## Sc<sub>11</sub>Zn<sub>8</sub>Ga<sub>7</sub>Bi<sub>7</sub>Ru<sub>2</sub> in P2/m
ML-r2SCAN results
ħω_p: 2.11 eV

## Ba7LiCaGa8Cu7P16 in Iba2
ML-r2SCAN results
B<sub>0</sub>: 66 GPa

## cation-ordered rocksalt trilithium niobate, Nb<sub>Li</sub> center
ML-HSE06 results
remark: further charges may be stable
(+/0) thermodynamic transition level above the valence band edge: 4.26 eV

## Ti15CrC13 in I41/acd
ML-r2SCAN results
B<sub>0</sub>: 220 GPa

## Ba<sub>2</sub>MgSO<sub>6</sub> (310) surface in I4/m, from the bulk band edges
ML-r2SCAN results
ionization potential (IP): 5.26 eV

## InH<sub>2</sub>I<sub>3</sub> in P6<sub>3</sub>/mmc
ML-r²SCAN+rVV10 results
effective mass of a hole (m*<sub>h</sub>): 1.26 mₑ

## H in Ru at 500 K
ML-r2SCAN results
grain boundary segregation free energy: -0.51 eV

## Ta<sub>6</sub>InSiW<sub>2</sub> in P2<sub>1</sub>/m
ML-r2SCAN results
estimated bandgap energy: 0.00 eV

## Be3Sn5Pt2O10 in I-42d
ML-r²SCAN+rVV10 results
estimated bandgap energy: 0.34 eV

## KRb₆LiCl₈ in I-4
ML-r²SCAN+rVV10 results
shear elastic modulus: 8.7 GPa

## Ca<sub>2</sub>InCu<sub>4</sub>PbAu<sub>4</sub> in R3m
ML-r2SCAN results
ħω_p: 4.97 eV

## BiGa<sub>2</sub>S<sub>4</sub> in P4/nnc, N<sub>S</sub> center
ML-r²SCAN with HSE06 band edges results
remark: further charges may be stable
(0/-) thermodynamic transition level above the valence band edge: 0.78 eV

## amorphous Si72La20Y8 oxynitride with 59% N
ML-r²SCAN+rVV10 results
remark: a learned potential made the glass
mass density: 4.00 g cm⁻³

## KNaHfGeO5 in P2221, Ge and Na on each other's sites, charge: 0
ML-r2SCAN results
close anti-site pair energy: 3.29 eV

## EuUF<sub>6</sub> in C2/c
ML-HSE06 results
estimated bandgap energy: 0.07 eV

## KLi<sub>2</sub>BN<sub>2</sub> in I4/mmm
ML-r2SCAN results
electron effective mass: 0.54 mₑ

## Rb<sub>2</sub>ZnCr<sub>4</sub>O<sub>14</sub>·2H<sub>2</sub>O in P-1
ML-r2SCAN results
shear elastic modulus: 10.1 GPa

## magnesium–InAlAs<sub>2</sub>(001) interface
ML-r2SCAN results
areal energy density of the interface: -0.22 J m⁻²

## Zr<sub>4</sub>Co<sub>2</sub>In<sub>3</sub>Ga<sub>2</sub> (201) surface in P2/m
ML-r2SCAN results
E<sub>surf</sub>: 1.47 J m⁻²

## interface of In<sub>0.1875</sub>Al<sub>0.375</sub>Ga<sub>0.4375</sub>As with Hg<sub>0.0625</sub>Cd<sub>0.9375</sub>S<sub>0.8125</sub>Se<sub>0.0625</sub>Te<sub>0.125</sub> (substrate: InAs<sub>0.6875</sub>P<sub>0.3125</sub>(001))
ML-HSE06 + spin-orbit coupling results
remark: this method failed a lab check
valence band offset E<sub>v</sub>(first layer) − E<sub>v</sub>(second layer): 0.84 eV

## C<sub>24</sub>H<sub>23</sub>BrO<sub>3</sub> in P1
ML-HSE06 results
estimated bandgap energy: 3.94 eV

## Mn7C in Cmmm, (100) surface
ML-r2SCAN results
H adsorption energy (r2SCAN): -0.67 eV

## cubic antiperovskite Sr<sub>3</sub>BiN, H<sub>i</sub> center, in the growth environment that most promotes this defect
ML-r²SCAN+rVV10 with HSE06 band edges results
remark: further charges may be stable
defect formation enthalpy with the Fermi energy at midgap: 0.13 eV

## cubic potassium oxide (111)/cubic silicon(100), lattice match 4
ML-r²SCAN+rVV10 with HSE06 band edges results
valence band offset E<sub>v</sub>(film) − E<sub>v</sub>(substrate): -0.37 eV

## film of δ-Ni<sub>2</sub>Si(101) on rhombohedral molybdenum disulfide (0001)
ML-r²SCAN+rVV10 results
remark: this method failed a lab check
work of separation W<sub>sep</sub>: 1.06 J m⁻²

## TmMn14Se21S in P-42m
ML-r2SCAN results
B<sub>0</sub>: 44.9 GPa

## chalcopyrite CaGeN<sub>2</sub>, vanadium replacing Ge
ML-DD-RSH-CAM results
remark: further charges may be stable
(+/0) thermodynamic transition level above the valence band edge: 2.38 eV

## BiAs<sub>4</sub>S<sub>8</sub> in C2/m
ML-r2SCAN results
shear elastic modulus: 11.3 GPa

## interface of K<sub>0.5</sub>Ag<sub>0.5</sub>NbO<sub>3</sub> with potassium metaantimonate (substrate: AgNbO<sub>3</sub>(001))
an ML model of a dielectric-dependent hybrid + spin-orbit coupling results
remark: this method failed a lab check
valence band offset E<sub>v</sub>(first layer) − E<sub>v</sub>(second layer): 0.79 eV

## YIr–4H-SiC(0001) interface
ML-r2SCAN results
areal energy density of the interface: 1.29 J m⁻²

## CsKAgPO<sub>4</sub> in Pnma, O<sub>i</sub> center
ML-r²SCAN with HSE06 band edges results
remark: further charges may be stable
(+/0) thermodynamic transition level above the valence band edge: 0.63 eV

## K<sub>6</sub>Cu<sub>5</sub>Si<sub>2</sub>O<sub>11</sub> in Pna2<sub>1</sub>
ML-r2SCAN results
shear elastic modulus: 20.1 GPa